TiNb/ZrO2 interface
functional: ML-DFT (r2SCAN)
remark: a learned potential made the glass; this method failed a lab check
metal gate effective work function: 3.82 eV